Estimated by a model fitted to DFT

| Crystal | Functional | Remark | Work of separation [J/m²] |
|---|---|---|---|
| hexagonal Zr5Si3(10-10)/orthorhombic LaScO3(001) interface | ML-predicted r²SCAN+rVV10 | this method failed a lab check: work of separation | 2.39 |
| orthorhombic SiSe2(010)/orthorhombic BaTiO3(010) interface | ML-predicted r²SCAN+rVV10 | - | 0.29 |
| tetragonal Hf2Si(001)/tetragonal AcOBr(001) interface | ML-predicted r²SCAN+rVV10 | this method failed a lab check: work of separation | 0.73 |
| Co(0001) on a polar orthorhombic hafnia-structured ZrO2(100) substrate | ML-predicted r²SCAN+rVV10 | this method failed a lab check: a work of adhesion's change between two substrates | 1.48 |
| cubic Nb3Sn(110)/cubic AlP(110) interface | ML-predicted r²SCAN+rVV10 | this method failed a lab check: work of separation | 3.41 |
| P6322 Ni3N(0001) on Pm-3m SrTiO3(100) | ML-predicted r²SCAN+rVV10 | this method failed a lab check: work of separation | 1.84 |
| Pm-3m Ni3Si(110) on P42/mnm MoO2(101) | ML-predicted r²SCAN+rVV10 | - | 2.75 |
| orthorhombic ScAlN2(110) [wurtzite (10-10)]/cubic AlAs(110) interface | ML-predicted r²SCAN+rVV10 | - | 1.24 |